These calculated values have been blurred a little, so none is exact

With approximate HSE06, we obtain for the Al_Hf-Sr_Hf complex in ferroelectric orthorhombic HfO2 (remark: the host may rearrange around Al_Hf–Sr_Hf(0); the host may rearrange around Al_Hf–Sr_Hf(-1)) a transition level above valence band (0/-1) of 0.34 eV.

Calculations on the O_N-F_i pair in wurtzite GaN [P63mc] with approximate HSE06 (remark: O_N–F_i(+2) can rearrange into a lower defect) yield a (+2/0) level measured from the valence band maximum of 0.52 eV.

Calculations on C on N's site next to Sc on Al's site in wurtzite AlN [P63mc] with approximate HSE06 (remark: C_N–Sc_Al(+4) may not be converged) yield a +4/+3 level, VBM-referenced of -0.02 eV.